Approximate values from a learned model (not simulated directly):

Crystal  Space group  Functional  Remark  Result
Ta2SrO4  #57  ML-r2SCAN, quasi-harmonic to first order  -  average linear CTE at 300 K (r2SCAN) 5.9 ×10⁻⁶ K⁻¹
amorphous B50Y32Al18 oxynitride with 53% N  -  ML-r²SCAN  a learned potential made the glass  low-frequency dielectric constant 11.8